{"formula": "Sn2CaAs2", "sg": "Pnma", "case": "La substituting for Ca, optimal growth conditions for forming the defect", "xc": "ML-r2SCAN with HSE06 band edges", "remark": "further charges may be stable", "formation energy (charge -1, Fermi level at VBM) [eV]": 1.42}
{"formula": "ordered CuInTe0.5S1.5", "sg": "C2", "case": "C substituting for S, optimal growth conditions for forming the defect", "xc": "ML-r2SCAN with HSE06 band edges", "remark": "further charges may be stable", "formation energy (charge -1, Fermi level at VBM) [eV]": 4.21}
{"formula": "Y2Te3", "sg": "Fddd", "case": "Y vacancy, optimal growth conditions for forming the defect", "xc": "ML-r2SCAN+rVV10 with HSE06 band edges", "remark": "further charges may be stable", "formation energy (charge -1, Fermi level at VBM) [eV]": 2.61}
{"formula": "MgCaGe", "sg": "Pnma", "case": "interstitial Cu, optimal growth conditions for forming the defect", "xc": "ML-r2SCAN with HSE06 band edges", "remark": "further charges may be stable", "formation energy (charge -1, Fermi level at VBM) [eV]": 2.19}
{"formula": "BaZn5Te5S", "sg": "P-1", "case": "Al on Zn's site, in the growth that favours it most", "xc": "ML-r2SCAN with HSE06 band edges", "remark": "further charges may be stable", "formation energy (charge -1, Fermi level at VBM) [eV]": 3.11}
{"formula": "Mg6SeS5", "sg": "C2/m", "case": "interstitial H, in the growth that favours it most", "xc": "ML-r2SCAN with HSE06 band edges", "remark": "further charges may be stable", "formation energy (charge -1, Fermi level at VBM) [eV]": 5.13}
{"formula": "Ca2Al2Zr2O9", "sg": "Pbcn", "case": "Zr on Ca's site, in the growth that favours it most", "xc": "ML-r2SCAN with HSE06 band edges", "remark": "further charges may be stable", "formation energy (charge -1, Fermi level at VBM) [eV]": 8.32}
{"formula": "Ga4Sm2Sr6O15", "sg": "C2", "case": "Sm antisite on the Ga site, optimal growth conditions for forming the defect", "xc": "ML-r2SCAN with HSE06 band edges", "remark": "further charges may be stable", "formation energy (charge -1, Fermi level at VBM) [eV]": 6.25}
{"formula": "As2S3", "sg": "P2_1/c", "case": "N substituting for S, optimal growth conditions for forming the defect", "xc": "ML-r2SCAN+rVV10 with HSE06 band edges", "remark": "further charges may be stable", "formation energy (charge -1, Fermi level at VBM) [eV]": 3.87}
{"formula": "ordered Mg0.2Cd0.8Te", "sg": "I-4m2", "case": "Pd substituting for Cd, optimal growth conditions for forming the defect", "xc": "ML-r2SCAN+rVV10 with HSE06 band edges", "remark": "further charges may be stable", "formation energy (charge -1, Fermi level at VBM) [eV]": 2.39}
{"formula": "Bi2TeS2", "sg": "R3m", "case": "F substituting for Te, optimal growth conditions for forming the defect", "xc": "ML-r2SCAN+rVV10 with HSE06 band edges", "remark": "further charges may be stable", "formation energy (charge -1, Fermi level at VBM) [eV]": 2.39}
{"formula": "BiNaS2", "sg": "C2/c", "case": "Bi antisite on the S site, optimal growth conditions for forming the defect", "xc": "ML-r2SCAN with HSE06 band edges", "remark": "further charges may be stable", "formation energy (charge -1, Fermi level at VBM) [eV]": 2.50}
{"formula": "Mo3InLiS8", "sg": "Cmm2", "case": "Nb substituting for Mo, optimal growth conditions for forming the defect", "xc": "ML-r2SCAN with HSE06 band edges", "remark": "further charges may be stable", "formation energy (charge -1, Fermi level at VBM) [eV]": 1.07}
{"formula": "CoP2", "sg": "P2_1/c", "case": "Si substituting for P, optimal growth conditions for forming the defect", "xc": "ML-r2SCAN with HSE06 band edges", "remark": "further charges may be stable", "formation energy (charge -1, Fermi level at VBM) [eV]": 1.24}
{"formula": "ScBiTe3", "sg": "R3m", "case": "Co substituting for Sc, optimal growth conditions for forming the defect", "xc": "ML-r2SCAN+rVV10 with HSE06 band edges", "remark": "further charges may be stable", "formation energy (charge -1, Fermi level at VBM) [eV]": 1.26}
{"formula": "Na2La2O2TeSe", "sg": "P4mm", "case": "Se vacancy, optimal growth conditions for forming the defect", "xc": "ML-r2SCAN with HSE06 band edges", "remark": "further charges may be stable", "formation energy (charge -1, Fermi level at VBM) [eV]": 3.91}
{"formula": "La5PbNaO9", "sg": "C2", "case": "Pb vacancy, optimal growth conditions for forming the defect", "xc": "ML-r2SCAN with HSE06 band edges", "remark": "further charges may be stable", "formation energy (charge -1, Fermi level at VBM) [eV]": 3.50}
{"formula": "GeSeS", "sg": "P21/c", "case": "N on S's site, in the growth that favours it most", "xc": "ML-r2SCAN+rVV10 with HSE06 band edges", "remark": "further charges may be stable", "formation energy (charge -1, Fermi level at VBM) [eV]": 4.00}
{"formula": "Rh2MnS4", "sg": "Fd-3m", "case": "Rh antisite on the Mn site, optimal growth conditions for forming the defect", "xc": "ML-r2SCAN with HSE06 band edges", "remark": "further charges may be stable", "formation energy (charge -1, Fermi level at VBM) [eV]": 1.86}
{"formula": "MgGeP2", "sg": "R3m", "case": "B substituting for Ge, optimal growth conditions for forming the defect", "xc": "ML-r2SCAN with HSE06 band edges", "remark": "further charges may be stable", "formation energy (charge -1, Fermi level at VBM) [eV]": 2.39}
{"formula": "Ra2Sb2O7", "sg": "Imma", "case": "Pm substituting for Ra, optimal growth conditions for forming the defect", "xc": "ML-r2SCAN with HSE06 band edges", "remark": "further charges may be stable", "formation energy (charge -1, Fermi level at VBM) [eV]": 3.91}
{"formula": "Cu2Se", "sg": "P4_32_12", "case": "Cl substituting for Se, optimal growth conditions for forming the defect", "xc": "ML-r2SCAN with HSE06 band edges", "remark": "further charges may be stable", "formation energy (charge -1, Fermi level at VBM) [eV]": 3.15}
{"formula": "ordered Mg0.25Cd0.5Zn0.25Se", "sg": "I-4", "case": "F substituting for Se, optimal growth conditions for forming the defect", "xc": "ML-r2SCAN+rVV10 with HSE06 band edges", "remark": "further charges may be stable", "formation energy (charge -1, Fermi level at VBM) [eV]": 3.93}
{"formula": "SnCdCu2Se2S2", "sg": "Fmm2", "case": "Sb substituting for Sn, optimal growth conditions for forming the defect", "xc": "ML-r2SCAN with HSE06 band edges", "remark": "further charges may be stable", "formation energy (charge -1, Fermi level at VBM) [eV]": 1.98}
{"formula": "Zn4Bi2Sb2Au2O15", "sg": "I2_12_12_1", "case": "interstitial O, optimal growth conditions for forming the defect", "xc": "ML-r2SCAN with HSE06 band edges", "remark": "further charges may be stable", "formation energy (charge -1, Fermi level at VBM) [eV]": 3.88}
{"formula": "YInSe3", "sg": "P2/m", "case": "Y vacancy, in the growth that favours it most", "xc": "ML-r2SCAN with HSE06 band edges", "remark": "further charges may be stable", "formation energy (charge -1, Fermi level at VBM) [eV]": 3.01}
{"formula": "RbPt2Se3", "sg": "P-3m1", "case": "P on Se's site, in the growth that favours it most", "xc": "ML-r2SCAN with HSE06 band edges", "remark": "further charges may be stable", "formation energy (charge -1, Fermi level at VBM) [eV]": 2.03}
{"formula": "BeHgSe2", "sg": "I-42d", "case": "F substituting for Se, optimal growth conditions for forming the defect", "xc": "ML-r2SCAN with HSE06 band edges", "remark": "further charges may be stable", "formation energy (charge -1, Fermi level at VBM) [eV]": 2.88}
{"formula": "ZnKF3", "sg": "Pm-3m", "case": "interstitial H, optimal growth conditions for forming the defect", "xc": "ML-r2SCAN with HSE06 band edges", "remark": "further charges may be stable", "formation energy (charge -1, Fermi level at VBM) [eV]": 8.07}
{"formula": "Ca3GeO", "sg": "Pm-3m", "case": "interstitial H, optimal growth conditions for forming the defect", "xc": "ML-r2SCAN with HSE06 band edges", "remark": "further charges may be stable", "formation energy (charge -1, Fermi level at VBM) [eV]": 1.92}
{"formula": "ordered Zr0.75Ti0.25O2", "sg": "I-42m", "case": "Eu substituting for Zr, optimal growth conditions for forming the defect", "xc": "ML-r2SCAN with HSE06 band edges", "remark": "further charges may be stable", "formation energy (charge -1, Fermi level at VBM) [eV]": 2.90}
{"formula": "Ca11Al14O32", "sg": "C2", "case": "interstitial H, in the growth that favours it most", "xc": "ML-r2SCAN with HSE06 band edges", "remark": "further charges may be stable", "formation energy (charge -1, Fermi level at VBM) [eV]": 5.32}